Properties predicted by machine learning for real and hypothetical materials (not simulated directly)

Q: What does ML-r2SCAN+rVV10 give for Cs3Y2F9 (R-3c)?
A: The effective mass of holes is 15 m_e.

Task: estimate the ML-r2SCAN result for the (001) surface of TaAsO4 (Pnna).
Answer: ionization energy 7.0 eV

Q: What does ML-r2SCAN+U+rVV10 give for K2InCrCl6 (Fm-3m)?
A: The predicted Eg is 1.1 eV.

Task: estimate the ML-HSE06+SOC result for the GaSb/Mg0.5625Cd0.4375Se heterojunction, (001) orientation, at the in-plane lattice constant of GaSb (remark: this method failed a lab check).
Answer: conduction band lineup (second layer measured from the first layer) -0.1 eV

Q: What does ML-r2SCAN+rVV10 with HSE06 band edges give for interstitial H in Cu2CdSnTeSe3 (Cm) (in the growth that favours it most) (remark: further charges may be stable)?
A: The energy of defect formation with the Fermi level at the gap centre is 1.5 eV.

Task: estimate the ML-r2SCAN+rVV10 result for the La8Al3Te7(111) surface (Amm2).
Answer: electron work function 3.1 eV

Q: What does ML-r2SCAN give for VNi2Ga on AlN(0001)?
A: The interfacial energy per unit area (γ_int) is 2.2 J m-2.

Task: estimate the ML-HSE06 result for Mg on In's site in ZnInAlO4 (Cmcm) (remark: further charges may be stable).
Answer: (0/-) defect level above the top of the valence band 0.7 eV

Q: What does ML-r2SCAN give for crystalline Hf3Ta on amorphous HfSiO4 with 2 O/nm² between them (remark: a learned potential made the glass)?
A: The unrelaxed work of separation is 2.7 J m-2.

Q: What does ML-r2SCAN give for Hf3V2W3 (Immm)?
A: The plasma frequency is 4.1 eV.

Task: estimate the ML-r2SCAN+rVV10 result for LiGe3N4 (Aea2).
Answer: effective mass of holes 1.7 m_e

Q: What does ML-r2SCAN+rVV10 with HSE06 band edges give for Al3Sc(111)/Sc2O3(110)?
A: The n-type Schottky barrier is 1.6 eV.